Surrogate-model predictions

ML-predicted r2SCAN+rVV10 gives the cubic Co(110)/cubic LuRh₂(110) interface a work of interfacial separation of 3.77 J m-2.
ML-predicted r2SCAN+rVV10 gives the cubic LiTl(110)/orthorhombic Ca₂Ge(100) interface (remark: this method failed a lab check: work of separation) a work of interfacial separation of 0.86 J m-2.
ML-predicted r2SCAN+rVV10 gives the orthorhombic Mo₂C(010)/trigonal CaMg₂Sb₂(0001) interface (remark: this method failed a lab check: work of separation) a work of interfacial separation of 2.11 J m-2.
ML-predicted r2SCAN+rVV10 predicts that the orthorhombic Cu₃Al(001)/cubic SrO(100) interface (remark: this method failed a lab check: work of separation) has a work of interfacial separation of 0.92 J m-2.
ML-predicted r2SCAN+rVV10 gives the tetragonal TiAl₃(112)/rhombohedral CuRhO₂(101̄1) interface (remark: this method failed a lab check: work of separation) a work of interfacial separation of 3.46 J m-2.
ML-predicted r2SCAN+rVV10 predicts that the cubic Ag(110)/rhombohedral NaInS₂(101̄4) interface (remark: this method failed a lab check: work of separation) has a work of interfacial separation of 0.9 J m-2.
ML-predicted r2SCAN+rVV10 gives the cubic La₂Zr₂O₇(110)/cubic PrN(100) interface a work of interfacial separation of 0.82 J m-2.
ML-predicted r2SCAN+rVV10 gives Fm-3m Au(100) on C2/m CuAl(11-2) a work of interfacial separation of 2.81 J m-2.
ML-predicted r2SCAN+rVV10 predicts that the tetragonal In(001)/cubic NaH(100) interface (remark: this method failed a lab check: work of separation) has a work of interfacial separation of 0.42 J m-2.
ML-predicted r2SCAN+rVV10 gives the cubic NdPt₂(110)/monoclinic Ta₆S(101̄) interface a work of interfacial separation of 3.75 J m-2.
ML-predicted r2SCAN+rVV10 gives the rhombohedral NaInSe₂(101̄4)/tetragonal CdSnAs₂(110) interface a work of interfacial separation of 0.55 J m-2.
ML-predicted r2SCAN+rVV10 gives the W(111) [Im3̄m]/rhombohedral Sr₂NI(101̄4) interface (remark: this method failed a lab check: work of separation) a work of interfacial separation of 1.8 J m-2.
ML-predicted r2SCAN+rVV10 predicts that the hexagonal Cr₂AlC(0001)/trigonal AlPO₄(0001) interface (remark: this method failed a lab check: work of separation) has a work of interfacial separation of 1.89 J m-2.
ML-predicted r2SCAN+rVV10 gives the hexagonal Pt₂Ge(101̄1)/hexagonal Ti(0001) interface a work of interfacial separation of 4.78 J m-2.
ML-predicted r2SCAN+rVV10 gives the monoclinic Pt₃Si(101̄)/cubic CuS₂(110) interface a work of interfacial separation of 1.67 J m-2.
ML-predicted r2SCAN+rVV10 gives I4/mmm Pa(110) on P63mc AlN(11-20) (remark: this method failed a lab check: work of separation) a work of interfacial separation of 3.12 J m-2.
ML-predicted r2SCAN+rVV10 predicts that the orthorhombic IrSi(011)/hexagonal LiPd(0001) interface has a work of interfacial separation of 2.8 J m-2.
ML-predicted r2SCAN+rVV10 predicts that the orthorhombic Y₃Ge₅(001)/cubic Sr₃BiN(110) interface (remark: this method failed a lab check: work of separation) has a work of interfacial separation of 0.91 J m-2.
ML-predicted r2SCAN+rVV10 predicts that the cubic HfN(100)/orthorhombic AuSn₄(010) interface has a work of interfacial separation of 1.49 J m-2.
ML-predicted r2SCAN+rVV10 gives the hexagonal RhTe(101̄0)/cubic RbGeI₃(100) interface (remark: this method failed a lab check: work of separation) a work of interfacial separation of 0.28 J m-2.
ML-predicted r2SCAN+rVV10 gives the hexagonal PtSn(101̄0)/cubic Li₂Te(111) interface (remark: this method failed a lab check: work of separation) a work of interfacial separation of 0.78 J m-2.
ML-predicted r2SCAN+rVV10 predicts that the rhombohedral Ni₃C(101̄4)/cubic PdSb₂(110) interface has a work of interfacial separation of 3.42 J m-2.
ML-predicted r2SCAN+rVV10 gives Pm-3n Mo3Ga(100) on Pm-3m FeRh(100) a work of interfacial separation of 4.75 J m-2.
ML-predicted r2SCAN+rVV10 gives the cubic SiC₂N₄(110)/orthorhombic Sr₂Ta₂O₇(010) interface a work of interfacial separation of 0.33 J m-2.